These calculated values have been blurred a little, so none is exact

With approximate hybrid DFT (HSE06), we obtain for a boron substitutional on silicon complexed with a magnesium substitutional on silicon in beta-silicon nitride a complex binding energy for B_Si[0] + Mg_Si[0] → (B_Si-Mg_Si)[0] (> 0 is attractive) of 1.35 eV.
With approximate hybrid DFT (HSE06), we obtain for a phosphorus substitutional on silicon complexed with a zirconium monovacancy in zircon-type ZrSiO4 (remark: the host may rearrange around P_Si–v_Zr(+2); a lower state of P_Si–v_Zr(+2) may be missing; P_Si–v_Zr can rearrange into a lower defect; the host may rearrange around v_Zr(+1); a lower state of v_Zr(+1) may be missing) a complex binding energy for P_Si[+1] + V_Zr[+1] → (P_Si-V_Zr)[+2] (> 0 is attractive) of 0.49 eV.
Calculations on a beryllium substitutional on boron complexed with a magnesium substitutional on boron in BN (boron nitride) [F-43m, #216] with approximate hybrid DFT (HSE06) yield a complex binding energy for Be_B[-1] + Mg_B[-1] → (Be_B-Mg_B)[-2] (> 0 is attractive) of -0.65 eV.
With approximate hybrid DFT (HSE06), we obtain for an aluminum substitutional on silicon complexed with the hydrogen interstitial in alpha-quartz silica a complex binding energy for neutral defects (> 0 is attractive) of 6.62 eV.
Calculations on a zirconium substitutional on lanthanum complexed with an oxygen monovacancy in A-type lanthanum oxide with approximate hybrid DFT (HSE06) (remark: a level of Zr_La(0) may be missing) yield a complex binding energy for neutral defects (> 0 is attractive) of -0.08 eV.
With approximate hybrid DFT (HSE06), we obtain for O on F's site next to a vacancy of F in CaF2 [Fm-3m] a complex binding energy for neutral defects (> 0 is attractive) of 4.34 eV.
Calculations on a nitrogen substitutional on oxygen complexed with a nitrogen substitutional on oxygen in InGaZnO4 (IGZO) [P2/m, #10] (ordered alloy structure) with approximate hybrid DFT (HSE06) (remark: the host may rearrange around N_O(+2)) yield a complex binding energy for N_O[0] + N_O[+2] → (N_O-N_O)[+2] (> 0 is attractive) of 2.58 eV.
With approximate hybrid DFT (HSE06), we obtain for a fluorine substitutional on oxygen complexed with a lanthanum substitutional on aluminum in alpha-alumina (remark: the host may rearrange around F_O–La_Al(+3)) a complex binding energy for F_O[+1] + La_Al[+2] → (F_O-La_Al)[+3] (> 0 is attractive) of -0.7 eV.